We used a machine-learned model to estimate what the named method would give for every value below; these are not calculations or measurements. Some random noise has been added.

What does ML-r2SCAN+rVV10 give for the impurity-modified work of separation of Nb(110) on N-terminated ε-Fe2N-structured Ta2N(-12-11) with 1 ML of S where the two meet (remark: this method has passed no lab check, and failed one on pairs that react)? 2.3 J/m2.
The table lists the ML-DFT-r2SCAN interfacial work of separation for lithium niobate-structured LiTaO3(10-10) coated with Tl(0001), with F at 1.89 monolayer coverage at the boundary (remark: not checked against measurements) as 0.7 J/m2.
With ML-r2SCAN+rVV10, the relaxed work of adhesion for RuAl(110) deposited over N at 0.44 monolayer coverage on Si3N4(10-10) (β-silicon nitride type) (remark: this method failed its lab check) is 2.5 J/m2.
Density functional theory with ML-r2SCAN+rVV10 puts the relaxed interfacial work of separation for an overlayer of W(110) on Si-terminated 312 MAX-structured Ti3SiC2(0001) with 4.9e14 atoms/cm² of O at the buried interface (remark: this method has passed no lab check, and failed one on pairs that react) at 3.1 J/m2.
We consider Pt(111) in contact with rutile-structured RuO2(100) across an interface containing 0.60 ML of H (remark: not checked against measurements), for which the ML-DFT-r2SCAN interfacial work of separation (both surfaces relaxed, impurity retained by the one that binds it more strongly) is about 0.9 J/m2.
For a system consisting of Re(0001) in contact with HfO2(101) (tetragonal zirconia type) across an interface containing 4.5 atoms/nm² of H (remark: this method failed a lab check: a work of adhesion's change between two substrates), the ML-r2SCAN+rVV10 work of separation after relaxation is about 1.1 J/m2.
For the work of separation for an overlayer of Au(001) on α-MoB-structured WB(112) with Mg at a dose of 2.6e14 cm^-2 at the buried interface (remark: not checked against measurements), the ML-DFT-r2SCAN value is 1.87 J/m2.
For Au(111) deposited over O at 6.9 atoms per nm² on CuAl2-structured Ta2Si(112) (remark: not checked against measurements), ML-DFT-r2SCAN gives the relaxed interfacial work of separation as 0.6 J/m2.
The separation energy per unit area (after relaxation, impurity kept on the side that minimizes the energy) that ML-r2SCAN+rVV10 assigns to TiO2(110) (rutile type) coated with Pd(001), with B at an areal density of 2.6 nm^-2 at the boundary (remark: this method failed a lab check: a work of adhesion's change between two substrates) is about 1.24 J/m2.
The separation energy per unit area (after relaxation, impurity kept on the side that minimizes the energy) obtained with ML-DFT-r2SCAN for Ca(111) on Ti-terminated 211 MAX-structured Ti2AlC(0001) with 1.3e15 atoms/cm² of S trapped beneath the film (remark: not checked against measurements) is 2.73 J/m2.
